Machine-learning estimates, not calculations

monoclinic HfO2, 1NN complex of I substituting for O with substitutional C on the Hf site | ML-HSE06 | pair binding energy (C_Hf(-2) + I_O(+1) → C_Hf–I_O(-1)): 3.03 eV
beta-Ga2O3 [C2/m], K_Ga substitutional defect as a nearest neighbour of the Ag_Ga substitutional defect | estimated HSE06 | binding energy (attraction positive) for Ag_Ga(0) + K_Ga(-1) → Ag_Ga–K_Ga(-1): 0.87 eV
wurtzite AlN, nearest-neighbor pair of Zn substituting for Al and As at a N site | surrogate HSE06 | complex binding energy, As_N(+3) + Zn_Al(0) → As_N–Zn_Al(+3): 2.44 eV
zinc-blende ZnSe, nearest-neighbor pair of an In_Zn substitution and substitutional Br on the Se sublattice | ML-HSE06 | energy lowering upon pairing, Br_Se(+1) + In_Zn(+1) → Br_Se–In_Zn(+2): -0.45 eV
diamond-cubic Ge [Fd-3m], Cl_Ge-Si_Ge complex | ML-estimated HSE06 | charge-conserving binding energy for Cl_Ge(-1) + Si_Ge(0) → Cl_Ge–Si_Ge(-1): 0.26 eV
θ-Al2O3, 1NN complex of the V_Al defect with Zn substituting for Al | ML-estimated HSE06 | binding energy of the -1 complex: 0.11 eV
α-quartz SiO2 [P3221], complex of the Ga-on-Si substitution and interstitial N at nearest-neighbour separation | ML-HSE06 | E_B (neutral): 3.05 eV
zinc-blende InP, Cd at an In site paired with La at an In site | estimated HSE06 | equilibrium binding energy at the conduction band's bottom: 0.03 eV
zinc-blende SiGe [F-43m], Ag on Si's site next to interstitial F, an ordered alloy | ML-estimated HSE06 | charge-conserving binding energy for Ag_Si(0) + F_i(+1) → Ag_Si–F_i(+1): 0.42 eV
quartz-type GeO2, iron atom occupying a germanium site paired with a P_Ge substitution | ML-predicted HSE06 | pair binding energy at total charge +1: 0.34 eV
zinc-blende CdTe, In_Cd-Mg_Cd pair | ML-predicted HSE06 | binding energy (positive if they attract) (In_Cd(+1) + Mg_Cd(0) → In_Cd–Mg_Cd(+1)): 0.04 eV
gallium arsenide (GaAs), Hf at the Ga position neighboring vanadium at an interstitial site | ML-HSE06 hybrid DFT | pairing energy (energy cost of separating the pair) for (Hf_{Ga}-vanadiumᵢ)²⁺ from Hf_{Ga}⁺ + vanadiumᵢ⁺: -0.07 eV
monoclinic ZrO2 [P21/c], Cl_O-Cu_Zr pair | estimated HSE06 | association energy for Cl_O(+1) + Cu_Zr(-3) → Cl_O–Cu_Zr(-2): 2.22 eV
beta-Si3N4, nearest-neighbour pair of the P-on-Si substitution and a single La atom replacing Si | surrogate HSE06 | defect-pair binding energy for La_Si(-1) + P_Si(-3) → La_Si–P_Si(-4): -0.71 eV
cubic scandium sesquioxide [Ia-3], Cd-for-Sc substitution paired with a vanadium interstitial | surrogate HSE06 hybrid DFT | binding energy (positive if they attract) (Cd_Sc(-1) + vanadium_i(+2) → Cd_Sc–vanadium_i(+1)): 0.96 eV
4H-SiC, I at a site normally held by C with a single Be atom replacing Si as its nearest neighbour | surrogate HSE06 | binding energy (positive if they attract) (Fermi level at the conduction band's bottom): 2.27 eV
cubic Y2O3 [Ia-3], Ge_Y-Sn_Y complex | ML-estimated HSE06 | fixed-charge binding energy for Ge_Y(+1) + Sn_Y(+1) → Ge_Y–Sn_Y(+2): 0.22 eV
HfZrO4 [Pc], vacant Zr site directly beside Sr on the Hf sublattice, an ordered alloy | estimated HSE06 | binding energy (positive if they attract) (Sr_Hf(0) + v_Zr(0) → Sr_Hf–v_Zr(0)): 1.81 eV
wurtzite ZnO, P_Zn-H_i pair | estimated HSE06 | binding energy (positive if they attract) (Fermi level at the conduction band's bottom): 0.23 eV
cubic diamond (C), one B atom in place of a host C atom directly beside a single Li interstitial | ML-estimated HSE06 | charge-neutral pair binding energy: 6.13 eV
cubic GaP, Li_Ga-Cl_i pair | ML-estimated HSE06 | binding energy of the neutral pair: 2.44 eV
bixbyite In2O3, Be on the In sublattice and F substituting for O on neighbouring sites | ML-HSE06 | binding energy (positive if they attract) (Be_In(-1) + F_O(+1) → Be_In–F_O(0)): 0.9 eV
zinc-blende ZnTe, interstitial Li directly beside an extra Te atom between lattice sites | ML-HSE06 | complex binding energy, Li_i(+1) + Te_i(0) → Li_i–Te_i(+1): 0.27 eV
wurtzite GaN, As-on-N substitution as a nearest neighbour of the Te-on-N substitution | ML-predicted HSE06 | binding energy (positive if they attract) (As_N(+1) + Te_N(+2) → As_N–Te_N(+3)): 0.55 eV
zinc-blende BAs, interstitial O next to the F-on-As substitution | surrogate HSE06 | binding energy for E_F pinned at the valence band's top: 1.28 eV
2H-MoS2 [P63/mmc], Mg on the Mo sublattice immediately neighbouring H at an interstitial site | estimated HSE06 | energy lowering upon pairing, Mg_Mo(-2) + H_i(0) → Mg_Mo–H_i(-2): 1.37 eV
wurtzite BeO, 1NN complex of Zn on the Be sublattice with one S atom in place of a host O atom | ML-predicted HSE06 | binding energy associated with S_O(0) + Zn_Be(-2) → S_O–Zn_Be(-2): 1.15 eV
zinc-blende AlAs [F-43m], interstitial Mn atom in the first coordination shell of a vacancy on the As sublattice | estimated HSE06 | fixed-charge binding energy (q = 0): 1.87 eV
fluorite CeO2, Ga substituting for Ce with the C_O substitutional defect as its nearest neighbour | ML-estimated HSE06 | binding energy of the +1 complex: 2.37 eV
tetragonal rutile SnO2, F on the O site next to a Fe_i interstitial | ML-HSE06 | binding energy (positive if they attract) (between neutral defects): 0.2 eV
cuprite Cu2O, Li on Cu's site next to interstitial Li | estimated HSE06 | neutral complex dissociation energy: 0.01 eV
MgO [Fm-3m], Mg vacancy beside a F_O substitution | ML-predicted HSE06 | binding energy (attraction positive) for F_O(+1) + v_Mg(-1) → F_O–v_Mg(0): 1.02 eV